Neural-network predictions

NiSi2 on AlAs(001); ML-r2SCAN meta-GGA; interfacial energy σ: 0.93 J/m2
diamond(110) covered by TaAl3; ML-r2SCAN meta-GGA; interfacial energy σ: 3.76 J/m2
Si(110) covered by Pt3Pb, with Al segregation; ML-r2SCAN meta-GGA; interfacial energy σ: -2.08 J/m2
Ni2Ga3 on AlGaN2(10-10); ML-r2SCAN meta-GGA; interfacial energy σ: 1.87 J/m2